Predictions of a model fitted to DFT for materials that may not exist (not simulated directly):

ML-DFT (r2SCAN) predicts that non-crystalline Al0.37Si0.3Sc0.2La0.13OxNy (N/(N+O) = 0.39) (remark: a learned potential made the glass) has a formation energy of -2.49 eV/atom.
ML-DFT (r2SCAN) predicts that amorphous Sb84Mg16 oxide (remark: a learned potential made the glass) has a formation energy of -1.95 eV/atom.
ML-r2SCAN+rVV10 with HSE06 band edges predicts that the CoSi2(111)–ZrSe2 monolayer interface (remark: this method failed a lab check) has an electron barrier of 0.30 eV.
ML-PBEsol + SOC gives ZrV3N4 (P1) a phonon-limited resistivity at 300 K of 98 μΩ cm.